Estimates for ideal, clean interfaces

Formula	Theory	Remark	W_sep [J m⁻²]
film of Al(110) on CaHI(001)	surrogate r²SCAN+rVV10	this method failed a lab check: work of separation	0.2
Fd-3m LaPt2(110) on P4/mmm CoPt(001)	surrogate r²SCAN+rVV10	-	3.6
film of Mo₃Al₂C(100) on HoRh(100)	surrogate r²SCAN+rVV10	-	4.7
film of Pd₂B(010) on AgI(100)	surrogate r²SCAN+rVV10	this method failed a lab check: work of separation	1.2